Q: What does ML-r2SCAN give for Sc8Ti6In5Ru10Pt3 (#119)?
A: The estimated band gap is 0.00 eV.

Q: What does ML-r2SCAN give for a crystalline Ta3Ru gate on a-ZrO2, interfacial oxygen 2 nm⁻² (remark: a learned potential made the glass; this method failed a lab check)?
A: The WF_eff is 3.83 eV.

Task: estimate the ML-r2SCAN+U result for MgFe2ThO6 (magnesium iron thorium oxide) (#146) (remark: without LO-TO splitting).
Answer: top zone-centre optical mode 672 cm^-1

Q: What does ML-r2SCAN+U give for CrNi2SO8 (#31)?
A: The K0 is 109 GPa.